{"formula": "t-ZrO2(001) on top of Cu2ZnSnSe4(001), lattice match 2", "xc": "ML-r2SCAN+rVV10 with HSE06 band edges", "valence band offset (ZrO2 relative to Cu2ZnSnSe4) [eV]": -3.79}
{"formula": "amorphous AlSiLaYOxNy (Al:Si:La:Y = 53:17:16:14, O:N = 61:39)", "xc": "ML-r2SCAN meta-GGA", "remark": "a learned potential made the glass", "static k value": 13.6}
{"formula": "Cs2CdTe2", "sg": "Ibam", "xc": "ML-r2SCAN+rVV10", "E_form [eV per atom]": -1.09}
{"formula": "CuLuF5", "sg": "C2/c", "xc": "ML-r2SCAN+U and HSE06", "static εr": 6.9}
{"formula": "C13H13FN2OTe", "sg": "No. 2", "xc": "ML-r2SCAN+rVV10", "estimated band gap [eV]": 2.40}
{"formula": "ordered CrMo0.5W0.5C2", "sg": "No. 174", "case": "(21-30) surface", "xc": "ML-RPBE", "E_ads(N) from RPBE [eV]": -1.23}
{"formula": "amorphous Si0.9Ba0.1O1.9 on SiGe3", "xc": "ML-r2SCAN with hybrid band edges", "remark": "a learned potential made the glass; this method failed a lab check", "conduction band offset (Si0.9Ba0.1O1.9 relative to SiGe3) [eV]": 3.47}
{"formula": "Mo3NiGa3", "sg": "Cmcm", "case": "(001) surface", "xc": "ML-r2SCAN meta-GGA", "E_vac − EF [eV]": 4.60}
{"formula": "AuAl5Te8", "sg": "No. 111", "xc": "ML-r2SCAN+rVV10", "remark": "without LO-TO splitting", "ω_max(Γ) [1/cm]": 364}
{"formula": "C22H12N4", "sg": "No. 2", "case": "(0 0 1) surface", "xc": "ML-RPBE", "E_ads(O) from RPBE [eV]": 1.76}
{"formula": "Au2AsBi2", "sg": "C2/m", "case": "(041) surface", "xc": "ML-r2SCAN meta-GGA", "E_vac − EF [eV]": 4.31}
{"formula": "ScAs(100) on top of YGe(001), lattice match 3", "xc": "ML-r2SCAN+rVV10", "remark": "this method failed a lab check", "interfacial work of separation [J/m^2]": 1.22}
{"formula": "Ca2LaMg30GePt2", "sg": "No. 63", "case": "(0 1 0) surface", "xc": "ML-r2SCAN meta-GGA", "surface formation energy [J/m^2]": 0.78}
{"formula": "InAs–In0.1875Al0.4375Ga0.375Sb heterointerface, (001) orientation, at the in-plane lattice constant of InAs", "xc": "ML-HSE06 with spin–orbit coupling", "remark": "this method failed a lab check", "valence band offset (InAs relative to In0.1875Al0.4375Ga0.375Sb) [eV]": -0.53}
{"formula": "Im-3m Na(100) on F-43m InAs(100)", "xc": "ML-r2SCAN+rVV10 with HSE06 band edges", "remark": "this method failed a lab check", "n-type Schottky barrier [eV]": -0.56}
{"formula": "CaNi(ZrO3)2", "sg": "R-3", "xc": "ML-r2SCAN+U and HSE06", "static εr": 15.9}
{"formula": "Ca6Al2GaFe3S15", "sg": "No. 2", "case": "(0 0 1) surface, from the bulk band edges", "xc": "ML-r2SCAN+U", "E_vac − E_VBM [eV]": 6.05}
{"formula": "delta-UO3", "xc": "ML-r2SCAN meta-GGA", "CBM effective mass [m₀]": 10.4}
{"formula": "BaLu2Se2S2", "sg": "No. 11", "xc": "ML-HSE06 hybrid DFT", "ion-clamped dielectric constant": 5.46}
{"formula": "Ca4LaGa2BiSe10", "sg": "No. 36", "xc": "ML-r2SCAN+rVV10", "bulk elastic modulus [GPa]": 48.7}
{"formula": "Co(OCN)2", "sg": "No. 12", "xc": "ML-r2SCAN+rVV10", "CBM effective mass [m₀]": 9.0}
{"formula": "AgI", "sg": "No. 186", "case": "(11-20) surface, from the bulk band edges", "xc": "ML-r2SCAN+rVV10", "E_vac − E_VBM [eV]": 5.94}
{"formula": "Al8V4Cr9Ir3", "sg": "No. 150", "xc": "ML-r2SCAN meta-GGA", "bulk elastic modulus [GPa]": 141}
{"formula": "Ba2CdIrO6", "sg": "R-3m", "xc": "ML-HSE06 hybrid DFT", "estimated band gap [eV]": 1.93}
{"formula": "I-42d ZnSnP2(110) on P4/n SrBr2(110)", "xc": "ML-r2SCAN+rVV10 with HSE06 band edges", "valence band offset (ZnSnP2 relative to SrBr2) [eV]": 2.05}
{"formula": "GaVO4", "sg": "Cmcm", "case": "Ga vacancy", "xc": "ML-r2SCAN with HSE06 band edges", "remark": "further charges may be stable", "(+1/0) charge transition level above the VBM [eV]": 1.16}
{"formula": "Y4ScIr5", "sg": "P4/mmm", "case": "(103) surface", "xc": "ML-r2SCAN meta-GGA", "surface formation energy [J/m^2]": 1.69}
{"formula": "Pnma Cs2S(001) on Pm-3n Cr3Si(100)", "xc": "ML-r2SCAN+rVV10", "remark": "this method failed a lab check", "interfacial work of separation [J/m^2]": 1.16}
{"formula": "Pt3Si on AlGaSb2(001)", "xc": "ML-r2SCAN meta-GGA", "interface energy [J/m^2]": -0.31}
{"formula": "Mg3Be9W4O24", "sg": "No. 2", "case": "at 300 K", "xc": "ML-r2SCAN meta-GGA", "monoisotopic lattice thermal conductivity [W/(m·K)]": 8.5}
{"formula": "Sc3Ni2Ru", "sg": "P4/mmm", "xc": "ML-r2SCAN meta-GGA", "remark": "without LO-TO splitting", "ω_max(Γ) [1/cm]": 271}
{"formula": "Ba2MnSbSe5", "sg": "No. 4", "xc": "ML-r2SCAN meta-GGA", "E_form [eV per atom]": -1.36}